Compound & Space group & Theory & Hole density of states mass [m_e] \\
\hline
monoclinic C10H10N2NiO8 & P21/c & ML-r2SCAN+rVV10 & 7.8 \\